Approximate values: calculated results with some random noise added.

Using approximate hybrid DFT (HSE06), we find that the energy barrier for migration within the (1 0 0) plane for N_i diffusion in monoclinic ZrO2 (q=-3) (remark: The r2SCAN search in 96 sites also met a path whose top is at only about 1.2 eV) is 2.0 eV.
The entry for Ag(001) on Pd2Si(0001) (Fe2P structure) records the approximate r²SCAN+rVV10 W_sep as about 2.37 J/m^2.
Approximate LDA (Quantum ESPRESSO, on a learned potential's structure, mesh ang: 40) | the C-doped Ru (11-22) GB (interstitial site 1) | grain boundary segregation energy per defect | about -1.3 eV
Going by approximate hybrid DFT (HSE06), the relative energy E_rel on a lattice site in the 1st atomic plane of Si (main interface site taken as zero) for Bi in place of Ge or Si at the interface of Si0.75Ge0.25 on Si(110) (1.19×10¹⁴ per cm²) (remark: the alloy is an ordered stand-in) should be about 0.03 eV.
Note on single-layer phosphorene supported on Nb2CS2 (remark: this method failed a lab check: a barrier's change between two contacts, against spectra): hole injection barrier with approximate r²SCAN+rVV10 with HSE06 band edges is about 0.1 eV.
According to approximate r²SCAN+rVV10 with HSE06 band edges, the electron injection barrier for cubic RuAl (100)/orthorhombic SrCO3 (001) (remark: this method failed a lab check: a barrier's change between two metals on one substrate) equals 1.6 eV.
The approximate hybrid DFT (HSE06) functional places the (+1/0) defect level above the top of the valence band for a pair made of a F atom occupying a N lattice site and a missing Ga atom in Ga1 N1 at about 1.0 eV.
Estimated E_seg relative to the bulk for the Sn-doped a-Ti0.50(Si,Ge)0.50/Si0.5Ge0.5 contact (wide-cell sample 2, dopant on Ge site 8 in plane 5, with 1 Ge and 3 Si neighbors) (approximate r²SCAN (Ansatz, on VASP's structure)): 0.0 eV.
Going by approximate r²SCAN+rVV10 with HSE06 band edges, the valence band offset of Bi2Se3 with respect to WTeSe for the 2D heterostructure WTeSe/Bi2Se3 (remark: unreliable, as it has next to no gap; this method failed a lab check: barrier for holes) should be -0.85 eV.
